- 2L-FeCdTe$_{4}$: ML-r2SCAN+rVV10 (remark: this method failed a lab check) work of separation 0.379 J/m²
- 2L-Ta$_{3}$SeI$_{7}$: ML-r2SCAN+rVV10 (remark: this method failed a lab check) work of separation 0.264 J/m²
- 2L-CoBaP$_{2}$Se$_{6}$: ML-r2SCAN+rVV10 (remark: this method failed a lab check) work of separation 0.267 J/m²
- bilayer CuGaSeO3F3: ML-r2SCAN+rVV10 (remark: this method failed a lab check) work of separation 0.416 J/m²
- 2L-ZrSeTe: ML-r2SCAN+rVV10 (remark: this method failed a lab check) work of separation 0.300 J/m²
- 2L-ZrPS$_{3}$: ML-r2SCAN+rVV10 (remark: this method failed a lab check) work of separation 0.258 J/m²
- 2L-TaOS$_{2}$: ML-r2SCAN+rVV10 (remark: this method failed a lab check) work of separation 0.315 J/m²
- 2L-TiO$_{2}$: ML-r2SCAN+rVV10 (remark: this method failed a lab check) work of separation 0.380 J/m²
- bilayer HfSiTe: ML-r2SCAN+rVV10 (remark: this method failed a lab check) work of separation 0.442 J/m²
- bilayer GaGeS: ML-r2SCAN+rVV10 (remark: this method failed a lab check) work of separation 0.253 J/m²
- 2L-Cd$_{2}$Al$_{2}$Te$_{5}$: ML-r2SCAN+rVV10 (remark: this method failed a lab check) work of separation 0.247 J/m²
- 2L-U$_{3}$Se$_{4}$Cl: ML-r2SCAN+rVV10 (remark: this method failed a lab check) work of separation 0.338 J/m²